Rough figures, taken from calculations and perturbed at random

According to approximate HSE06, a complex of Zr replacing a Hf atom and a V_Hf vacancy in HfO2 (Pca21) (remark: the host may rearrange around Zr_Hf–v_Hf(-1); Zr_Hf–v_Hf can rearrange into a lower defect) has a distance of the -1/-2 level below the conduction band of 4 eV.